Machine-learning estimates, not calculations

[estimated DFT (r2SCAN)] Ga2O3 [C2/m], interstitial Si (Si_i) diffusion, β-phase, +2 charge state: migration barrier = 1.03 eV
[ML-predicted hybrid DFT (HSE06)] 4H-SiC, complex formed by P at the Si position and Sb at the C position: pairing energy for n-type limit, E_F = E_c (isolated defects minus complex) = 0.73 eV